triclinic Al2 Ca1 F8 (P1) by ML-r2SCAN => vibrational contribution to the free energy at 600 K -53 meV per atom
tetragonal Cu2 O5 Sc2 (P4_2/m) by ML-r2SCAN => vibrational contribution to the free energy at 600 K -46 meV per atom
monoclinic Ba2 Bi2 O2 S3 (C2/m) by ML-r2SCAN => vibrational contribution to the free energy at 600 K -167 meV per atom
Ra2HoAsO6 (P-1) by ML-r2SCAN => vibrational contribution to the free energy at 600 K -85 meV per atom
tetragonal Bi1 Ca1 F1 O2 (P4mm) by ML-r2SCAN+rVV10 => vibrational contribution to the free energy at 600 K -99 meV per atom
monoclinic Cr2 Li1 O14 Sr3 Y1 (C2) by ML-r2SCAN => vibrational contribution to the free energy at 600 K -60 meV per atom
triclinic Ba4 Co3 O12 Zr1 (P1) by ML-r2SCAN+U => vibrational contribution to the free energy at 600 K -65 meV per atom
triclinic Bi1 Cr1 Ga1 O6 (P-1) by ML-r2SCAN => vibrational contribution to the free energy at 600 K -45 meV per atom
tetragonal cadmium fluoride (I4mm) by ML-r2SCAN+rVV10 => vibrational contribution to the free energy at 600 K -121 meV per atom
Ba4SrF10 (I4/m) by ML-r2SCAN => vibrational contribution to the free energy at 600 K -138 meV per atom
tetragonal Ag1 Al1 O4 Si1 (I-4) by ML-r2SCAN => vibrational contribution to the free energy at 600 K -28 meV per atom
CaSr2Se4 (I-42d) by ML-r2SCAN+rVV10 => vibrational contribution to the free energy at 600 K -202 meV per atom
orthorhombic Ge3 Na3 Nb5 O5 S15 (Cmce) by ML-r2SCAN => vibrational contribution to the free energy at 600 K -102 meV per atom
hexagonal Rh5 Sc1 (P6/mmm) by ML-r2SCAN => vibrational contribution to the free energy at 600 K -164 meV per atom
tetragonal Cr1 O4 Tl1 (I4_122) by ML-r2SCAN+U => vibrational contribution to the free energy at 600 K -82 meV per atom
tetragonal Hg1 Mg1 Se4 Sn2 (I-4) by ML-r2SCAN+rVV10 => vibrational contribution to the free energy at 600 K -229 meV per atom